Approximate values from a learned model for materials that may not exist (not first-principles results).

Calculations on a H interstitial defect in AlZnAgF6 [#163] (defect formation energy minimized over growth conditions) with ML-r2SCAN with HSE06 band edges (remark: further charges may be stable) yield a defect formation energy at the valence band maximum (q = -1) of 6.0 eV.
With ML-r2SCAN+rVV10 with HSE06 band edges, we obtain for a S-on-Cu antisite in VCuLi2Se2S2 [#3] (defect formation energy minimized over growth conditions) (remark: further charges may be stable) a defect formation energy at the valence band maximum (q = -1) of 2.6 eV.
With ML-r2SCAN with HSE06 band edges, we obtain for interstitial H in CsRb2CuO2 [I4/mmm] (in the growth that favours it most) (remark: further charges may be stable) a defect formation energy at the valence band maximum (q = -1) of 3.7 eV.
With ML-r2SCAN+rVV10 with HSE06 band edges, we obtain for N on the S site in In8Se7S5 [#44] (defect formation energy minimized over growth conditions) (remark: further charges may be stable) a defect formation energy at the valence band maximum (q = -1) of 3.7 eV.
Calculations on a native Bi interstitial in Bi2MgO4 [#165] (defect formation energy minimized over growth conditions) with ML-r2SCAN with HSE06 band edges (remark: further charges may be stable) yield a defect formation energy at the valence band maximum (q = -1) of 7.3 eV.
Calculations on N on O's site in Y2WO6 [P212121] (in the growth that favours it most) with ML-r2SCAN with HSE06 band edges (remark: further charges may be stable) yield a defect formation energy at the valence band maximum (q = -1) of 4.6 eV.
Calculations on a P vacancy in Al2Ca3P4 [#15] (defect formation energy minimized over growth conditions) with ML-r2SCAN with HSE06 band edges (remark: further charges may be stable) yield a defect formation energy at the valence band maximum (q = -1) of 3.4 eV.
With ML-r2SCAN with HSE06 band edges, we obtain for La on the Al site in Al2S3 [#164] (defect formation energy minimized over growth conditions) (remark: further charges may be stable) a defect formation energy at the valence band maximum (q = -1) of 5.3 eV.
Calculations on Zr on the Lu site in ScLu3O6 [#148] (defect formation energy minimized over growth conditions) with ML-r2SCAN with HSE06 band edges (remark: further charges may be stable) yield a defect formation energy at the valence band maximum (q = -1) of 6.4 eV.
Calculations on Nb on Hf's site in BaHf2O5 [C2/m] (in the growth that favours it most) with ML-r2SCAN with HSE06 band edges (remark: further charges may be stable) yield a defect formation energy at the valence band maximum (q = -1) of 5.6 eV.
With ML-r2SCAN with HSE06 band edges, we obtain for Cl on the S site in gudmundite (FeSbS) (defect formation energy minimized over growth conditions) (remark: further charges may be stable) a defect formation energy at the valence band maximum (q = -1) of 2.9 eV.
With ML-r2SCAN with HSE06 band edges, we obtain for vanadium on the Ga site in chalcopyrite AlGaN2 (defect formation energy minimized over growth conditions) (remark: further charges may be stable) a defect formation energy at the valence band maximum (q = -1) of 5.7 eV.
With ML-r2SCAN with HSE06 band edges, we obtain for a Ge-on-Ti antisite in TiGe2O6 [#15] (defect formation energy minimized over growth conditions) (remark: further charges may be stable) a defect formation energy at the valence band maximum (q = -1) of 5.3 eV.
With ML-r2SCAN with HSE06 band edges, we obtain for Sn on the Th site in ThO2 [#14] (defect formation energy minimized over growth conditions) (remark: further charges may be stable) a defect formation energy at the valence band maximum (q = -1) of 5.1 eV.
With ML-r2SCAN with HSE06 band edges, we obtain for Cl on the S site in FePS [#14] (defect formation energy minimized over growth conditions) (remark: further charges may be stable) a defect formation energy at the valence band maximum (q = -1) of 3.4 eV.
Calculations on a H interstitial defect in As2TeSe2 [#12] (defect formation energy minimized over growth conditions) with ML-r2SCAN with HSE06 band edges (remark: further charges may be stable) yield a defect formation energy at the valence band maximum (q = -1) of 2.2 eV.
With ML-r2SCAN with HSE06 band edges, we obtain for interstitial H in CuBSeS [Cc] (in the growth that favours it most) (remark: further charges may be stable) a defect formation energy at the valence band maximum (q = -1) of 2.8 eV.
With ML-r2SCAN with HSE06 band edges, we obtain for Ge on the Bi site in BiAgCa2S4 [#42] (defect formation energy minimized over growth conditions) (remark: further charges may be stable) a defect formation energy at the valence band maximum (q = -1) of 1.5 eV.
Calculations on a P-on-In antisite in Al2InP3 [#44] (defect formation energy minimized over growth conditions) with ML-r2SCAN with HSE06 band edges (remark: further charges may be stable) yield a defect formation energy at the valence band maximum (q = -1) of 4.1 eV.
Calculations on a H interstitial defect in wurtzite-derived Mg2PN3 (defect formation energy minimized over growth conditions) with ML-r2SCAN with HSE06 band edges (remark: further charges may be stable) yield a defect formation energy at the valence band maximum (q = -1) of 5.6 eV.
With ML-r2SCAN with HSE06 band edges, we obtain for Sr on the Nd site in TaNdO4 [#88] (defect formation energy minimized over growth conditions) (remark: further charges may be stable) a defect formation energy at the valence band maximum (q = -1) of 2.8 eV.
With ML-r2SCAN+rVV10 with HSE06 band edges, we obtain for P on the S site in InAgSeS [#9] (defect formation energy minimized over growth conditions) (remark: further charges may be stable) a defect formation energy at the valence band maximum (q = -1) of 1.9 eV.
Calculations on Ca on the Au site in Au3Y3Sb4 [#220] (defect formation energy minimized over growth conditions) with ML-r2SCAN with HSE06 band edges (remark: further charges may be stable) yield a defect formation energy at the valence band maximum (q = -1) of 6.0 eV.
With ML-r2SCAN with HSE06 band edges, we obtain for a H interstitial defect in GaInZnO4 [#160] (defect formation energy minimized over growth conditions) (remark: further charges may be stable) a defect formation energy at the valence band maximum (q = -1) of 5.4 eV.
With ML-r2SCAN with HSE06 band edges, we obtain for Al on the Ca site in CaCu2SiS4 [#121] (defect formation energy minimized over growth conditions) (remark: further charges may be stable) a defect formation energy at the valence band maximum (q = -1) of 4.3 eV.
With ML-r2SCAN with HSE06 band edges, we obtain for S on O's site in RuBiO [P21/c] (in the growth that favours it most) (remark: further charges may be stable) a defect formation energy at the valence band maximum (q = -1) of 2.1 eV.
With ML-r2SCAN with HSE06 band edges, we obtain for Tm on the Cd site in chalcopyrite CdSiP2 (defect formation energy minimized over growth conditions) (remark: further charges may be stable) a defect formation energy at the valence band maximum (q = -1) of 4.6 eV.
Calculations on Fe on Cd's site in CdZnS2 [Cm] (in the growth that favours it most) with ML-r2SCAN+rVV10 with HSE06 band edges (remark: further charges may be stable) yield a defect formation energy at the valence band maximum (q = -1) of 3.0 eV.
Calculations on a H interstitial defect in CrSi2 [#180] (defect formation energy minimized over growth conditions) with ML-r2SCAN with HSE06 band edges (remark: further charges may be stable) yield a defect formation energy at the valence band maximum (q = -1) of 4.1 eV.
Calculations on Te on Ge's site in Hg2GeTe4 [I-4] (in the growth that favours it most) with ML-r2SCAN with HSE06 band edges (remark: further charges may be stable) yield a defect formation energy at the valence band maximum (q = -1) of 2.3 eV.
With ML-r2SCAN with HSE06 band edges, we obtain for N on Si's site in Hf3SiO8 [I-42m] (in the growth that favours it most) (remark: further charges may be stable) a defect formation energy at the valence band maximum (q = -1) of 8.3 eV.
With ML-r2SCAN+rVV10 with HSE06 band edges, we obtain for H vacancy in C8H8ClN3S [P-1] (in the growth that favours it most) (remark: further charges may be stable) a defect formation energy at the valence band maximum (q = -1) of 3.8 eV.